Surrogate-model predictions

When B on C's site next to interstitial Cr in 4H-SiC in P63mc is calculated with ML-HSE06 hybrid DFT, the binding energy of the complex for B_C[0] + Cr_i[2+] -> (B_C–Cr_i)[2+] (> 0 is attractive) is 1.62 eV.
We ran ML-estimated HSE06 hybrid DFT on N-site S neighboring a Cl interstitial defect in zinc blende BN and found that its binding energy of the complex for neutral defects (> 0 is attractive) is 2.68 eV.
When P-site Ga neighboring a C interstitial defect in ZB InP is calculated with estimated HSE06 hybrid DFT (remark: shallow levels aren't counted), the acceptor ionization energy (0/-) is 1.26 eV.
When a substitutional Al impurity neighboring a substitutional Zn impurity in Ge-I is calculated with surrogate HSE06 hybrid DFT, the binding energy of the complex for neutral defects (> 0 is attractive) is -0.13 eV.
We ran ML-predicted HSE06 hybrid DFT on Mo on Zn's site next to a vacancy of Zn in wurtzite ZnO in P63mc (remark: shallow levels aren't counted) and found that its transition level ε(2+/+) measured from the VBM is 0.47 eV.
When interstitial C next to interstitial H in monoclinic HfO2 in P21/c is calculated with ML-HSE06 hybrid DFT, the binding energy of the complex for C_i[2+] + H_i[+] -> (C_i–H_i)[3+] (> 0 is attractive) is 0.29 eV.
We ran surrogate HSE06 hybrid DFT on S-site F neighboring Mo-site Li in 2H-MoS2 in P63/mmc (remark: shallow levels aren't counted) and found that its acceptor ionization energy (0/-) is 0.37 eV.
We ran ML-estimated HSE06 hybrid DFT on C on O's site next to interstitial Fe in α-Al2O3 in R-3c (remark: shallow levels aren't counted) and found that its transition level ε(2+/+) measured from the VBM is 2.96 eV.
We ran ML-r2SCAN meta-GGA on migration of the Pd_Si–V_Si pair in diamond-cubic Si (q = -2) and found that its migration barrier is 1.45 eV.
We ran surrogate HSE06 hybrid DFT on Be on Al's site next to interstitial Cl in wurtzite AlN in P63mc (remark: shallow levels aren't counted) and found that its transition level ε(-/2-) measured from the VBM is 4.12 eV.
When Cd on Ce's site next to a vacancy of O in ceria (CeO2) in Fm-3m is calculated with surrogate HSE06 hybrid DFT (remark: shallow levels aren't counted), the transition level ε(2+/+) measured from the VBM is 0.73 eV.
We ran ML-predicted HSE06 hybrid DFT on Zr-site In neighboring O-site P in monoclinic ZrO2 (remark: shallow levels aren't counted) and found that its transition level ε(2+/2-) measured from the VBM is 2.78 eV.